{"formula": "Cmc2_1 Al4CO4(110) on top of Pnma Sr2Si(001)", "xc": "ML-r2SCAN+rVV10", "remark": "this method failed a lab check", "work of separation per unit area [J/m^2]": 1.5}
{"formula": "In0.5Al0.5As0.4375P0.5625/Zn0.625Cd0.375Se on InP(001)", "xc": "ML-HSE06 + spin-orbit coupling", "remark": "this method failed a lab check", "hole barrier from In0.5Al0.5As0.4375P0.5625 into Zn0.625Cd0.375Se [eV]": 0.4}
{"formula": "K2Pd3Se4", "sg": "Fddd", "case": "F-for-Se substitution (F_{Se})", "xc": "ML-r2SCAN+rVV10 with HSE06 band edges", "remark": "further charges may be stable", "(+1/0) defect level above the top of the valence band [eV]": 0.7}
{"formula": "Pt(111) on RhSi(110) (FeSi structure)", "xc": "ML-r2SCAN+rVV10", "remark": "this method failed a lab check", "interface separation energy [J/m^2]": 3.8}
{"formula": "bilayer CrAgTi2Se6", "xc": "ML-r2SCAN+rVV10", "remark": "this method failed a lab check", "separation energy per unit area [J/m^2]": 0.33}
{"formula": "Na3Mg2Cl7", "sg": "Pnma", "case": "at 300 K", "xc": "ML-DFT-r2SCAN", "phonon thermal conductivity of the isotopically pure crystal [W/(m·K)]": 0.9}
{"formula": "Mn5Hg30Ge3Ru2O40", "sg": "F222", "xc": "ML-r2SCAN+U", "compression modulus [GPa]": 59}
{"formula": "amorphous Ge63Zn16P15Y6 oxide", "xc": "ML-DFT-r2SCAN", "remark": "a learned potential made the glass", "static k value": 8}
{"formula": "Sr2ScNpS6", "sg": "P21/c", "xc": "ML-r2SCAN+rVV10", "formation energy from the elements [eV/atom]": -2.1}
{"formula": "Pt2Si", "sg": "P-62m", "xc": "ML-r2SCAN, quasi-harmonic to first order", "r²SCAN orientation-averaged coefficient of linear thermal expansion at 300 K [×10⁻⁶ K⁻¹]": 11}
{"formula": "SrCaBiNbO6", "sg": "R3", "xc": "ML-DFT-r2SCAN", "shear modulus [GPa]": 44}
{"formula": "melt-quenched amorphous BCaSiOx (B:Ca:Si = 45:31:24)", "xc": "ML-DFT-r2SCAN", "remark": "a learned potential made the glass", "static k value": 6.9}
{"formula": "F-43m SiC(110) on Pnma MoO3(100)", "xc": "ML-r2SCAN+rVV10", "remark": "this method failed a lab check", "work of separation per unit area [J/m^2]": 1.3}
{"formula": "Zn26GeS27", "sg": "F-43m", "xc": "ML-DFT-r2SCAN", "me* [m₀]": 0.4}
{"formula": "Gd5HfSi4", "sg": "C2/m", "xc": "ML-DFT-r2SCAN", "predicted bandgap energy [eV]": 0.0}
{"formula": "Ba3GeO5", "sg": "P-1", "xc": "ML-DFT-r2SCAN", "clamped-ion dielectric permittivity ε(∞)": 3.5}
{"formula": "CdZnTe2", "sg": "Cm", "case": "Li-for-Zn substitution (Li_{Zn}), at the chemical potential limit most favorable to the defect", "xc": "ML-r2SCAN+rVV10 with HSE06 band edges", "remark": "further charges may be stable", "defect formation energy at mid-gap [eV]": -0.1}
{"formula": "BiLuO3/NaTaO3 interface, coherently strained to (001)-oriented KNbO3", "xc": "an ML model of a dielectric-dependent hybrid + spin-orbit coupling", "remark": "this method failed a lab check", "hole barrier from BiLuO3 into NaTaO3 [eV]": 1.1}
{"formula": "VCrPt2", "sg": "I-42d", "xc": "ML-DFT-r2SCAN", "bare plasma frequency ωpl [eV]": 3.2}
{"formula": "Sr5Fe2O8", "sg": "I4/mmm", "xc": "ML-DFT-r2SCAN", "low-frequency dielectric constant": 19}
{"formula": "SrHfO3/Ca0.5Ba0.5ZrO3 interface, coherently strained to (001)-oriented Ba0.5Pb0.5GeO3", "xc": "an ML model of a dielectric-dependent hybrid + spin-orbit coupling", "remark": "this method failed a lab check", "hole barrier from SrHfO3 into Ba0.5Ca0.5ZrO3 [eV]": 0.0}
{"formula": "BaUTiO6", "sg": "P21/c", "xc": "ML-DFT-r2SCAN", "shear modulus [GPa]": 33}
{"formula": "melt-quenched amorphous Al–As–Sb–Te–Se (4 at.% Al, 16 at.% As, 7 at.% Sb, 16 at.% Te and 57 at.% Se)", "xc": "ML-DFT-HSE06", "remark": "a learned potential made the glass", "predicted electronic gap not counting tail states [eV]": 1.7}
{"formula": "BeSi2Sb2", "sg": "F222", "case": "Zn-for-Sb substitution (Zn_{Sb}), at the chemical potential limit most favorable to the defect", "xc": "ML-r2SCAN+rVV10 with HSE06 band edges", "remark": "further charges may be stable", "defect formation energy at mid-gap [eV]": 1.6}
{"formula": "Sr2Co4Ni3Pt3", "sg": "Immm", "case": "(001) facet", "xc": "ML-DFT-r2SCAN", "surface energy γ [J/m^2]": 1.2}
{"formula": "Rh2Mg3", "sg": "P-3m1", "case": "(01-11) facet", "xc": "ML-DFT-r2SCAN", "surface energy γ [J/m^2]": 1.3}
{"formula": "MgHgCd2S4", "sg": "I-42m", "xc": "ML-r2SCAN+rVV10", "lattice contribution to the thermal conductivity at 300 K (directional average, single isotope per element, r2SCAN + BTE) [W/(m·K)]": 2.1}
{"formula": "amorphous SiO2/HfO2 stack with an oxide layer whose cations are 50% tantalum and 50% zirconium", "xc": "ML-DFT-r2SCAN", "remark": "a learned potential made the glass; this method failed a lab check; the HfO2 is largely crystalline", "ΔVT [V]": -0.12}
{"formula": "MgAg3Al", "sg": "P4/mmm", "xc": "ML-DFT-r2SCAN", "formation energy from the elements [eV/atom]": -0.1}
{"formula": "barium metasilicate (BaSiO3)", "sg": "P2_1/c", "case": "Ba and Si on each other's sites, charge: 0", "xc": "ML-DFT-r2SCAN", "swap energy ΔE_swap for two nearby atoms [eV]": 6.4}
{"formula": "BAlO3", "sg": "I4/mcm", "case": "(112) facet", "xc": "ML-DFT-r2SCAN", "surface energy γ [J/m^2]": 0.9}
{"formula": "SbNi3Te6", "sg": "Cm", "xc": "ML-HSEsol", "predicted bandgap energy [eV]": 0.0}